Learned estimates of DFT results for possibly hypothetical materials (not first-principles results)

| Formula | Method | Unrelaxed separation energy per unit area [J m⁻²] |
|---|---|---|
| 1L-h-BN contacted by Bi(0001) | ML-r²SCAN+rVV10 | 0.23 |
| 1L-GeSe contacted by Ga(010) | ML-r²SCAN+rVV10 | 1.20 |